Approximate values: calculated results with some random noise added.

Q: What is the approximate r2SCAN meta-GGA barrier to long-range migration in three dimensions for Ni diffusing interstitially in CdTe (1+ charge state, unpaired electrons: 1) (remark: The search reached its limit of time before it had tried every likely hop, so a lower path is likelier than usual)? A: about 0.10 eV.
We report the approximate r2SCAN meta-GGA migration energy barrier along the [0 0 1] direction for Be diffusing interstitially in polar orthorhombic HfO2 (2+ charge state) as about 1.11 eV.
The approximate r2SCAN meta-GGA result for the barrier to long-range migration in three dimensions of migration of the Ru_Au–V_Au pair in Au is 0.83 eV.
For a system consisting of Ta diffusing interstitially in polar orthorhombic HfO2 (2+ charge state, unpaired electrons: 1) (remark: r2SCAN's barrier changed by +0.33 eV from the smaller supercell to the larger, so it may not be converged in the cell's size), the approximate r2SCAN meta-GGA migration energy barrier along the [0 0 1] direction is 2.7 eV.
Q: What is the approximate r2SCAN meta-GGA barrier to long-range migration in three dimensions for vanadium diffusing interstitially in fluorite-type CaF2 (2+ charge state, unpaired electrons: 3) (remark: r2SCAN's barrier changed by -0.35 eV from the smaller supercell to the larger, so it may not be converged in the cell's size)? A: 2.16 eV.
Next is He diffusing interstitially in rhombohedral LiTaO3 (neutral charge state), where approximate r2SCAN meta-GGA puts the barrier to long-range migration in three dimensions at about 1.4 eV.
Checked the approximate HSE06 hybrid DFT barrier to long-range migration in three dimensions for Ca diffusing interstitially in Ge (2+ charge state) and got about 1.46 eV.
Approximate HSE06 hybrid DFT | Pd diffusing interstitially in orthorhombic YF3 (neutral charge state) | migration energy barrier along the [0 1 0] direction | about 0.27 eV
Turning to Ge diffusing interstitially in cuprite Cu2O (2+ charge state), the approximate r2SCAN meta-GGA barrier to long-range migration in three dimensions amounts to 0.02 eV.
For Ti diffusing interstitially in bulk 2H-MoS2 (2+ charge state, unpaired electrons: 2) (remark: r2SCAN's barrier changed by -0.16 eV from the smaller supercell to the larger, so it may not be converged in the cell's size), approximate r2SCAN meta-GGA gives the ΔEm for migration in the (0 0 1) plane as 0.9 eV.
For the barrier to long-range migration in three dimensions for migration of the Ge_C–V_C pair in diamond-cubic C (2- charge state), the approximate HSE06 hybrid DFT value is about 8.39 eV.
Q: What is the approximate HSE06 hybrid DFT migration energy barrier along the [0 0 1] direction for vanadium migration by the interstitial mechanism in Al2O3 (R-3c, corundum, charge +2, unpaired electrons: 3)? A: 3.50 eV.
If you need the barrier to long-range migration in three dimensions for O diffusing interstitially in GaSb (neutral charge state), approximate HSE06 hybrid DFT gives 1.69 eV.
The approximate r2SCAN meta-GGA data give the migration energy barrier along the [0 0 1] direction for C migration by the interstitial mechanism in Si2N2O (Cmc21, orthorhombic, charge -2) as 2.2 eV.
The approximate HSE06 hybrid DFT barrier to long-range migration in three dimensions for H diffusing interstitially in AlAs (1+ charge state) is 1.38 eV.
Property: barrier to long-range migration in three dimensions; system: Co diffusing interstitially in ordered zincblende Si0.5Ge0.5 (1+ charge state, unpaired electrons: 2); approximate HSE06 hybrid DFT value: about 0.90 eV.
Question: For Cu diffusing interstitially in bulk 2H-WS2 (1+ charge state), what is the ΔEm for migration in the (0 0 1) plane in approximate r2SCAN meta-GGA? Answer: about 0.05 eV.
